| compound | space group | system | functional | E_surf [J m⁻²] |
|---|---|---|---|---|
| rhombohedral GdIn13Se21 | R3 | (10-11) slab | ML-r²SCAN+rVV10 | 0.47 |
| Ba3CaB24 | P4/mmm | (104) surface | ML-r2SCAN | 2.01 |
| orthorhombic Zr3Re2AlB4 | Fmm2 | (111) slab | ML-r2SCAN | 2.65 |
| monoclinic LaPtMgGa2 | P2_1/m | (013) slab | ML-r2SCAN | 1.09 |